# Approximate values from a learned model

crystal & space group & functional & result \\
\hline
orthorhombic SrNiPaTe3 & No. 63 & ML-r2SCAN & estimated band gap with SOC 0.03 eV \\
Sr2NiSn3 & Fmmm & ML-r2SCAN & absorptive part of the interband relative permittivity at 1.25 eV 13.4 \\
monoclinic Mg3Al2Si5B5O & No. 15 & ML-PBEsol & total density of states (TDOS) at EF 0.123 per eV per atom \\
C8H7Cl2N3Te & P-1 & ML-r2SCAN+rVV10 & conduction-band density-of-states effective mass 4.7 m_0 \\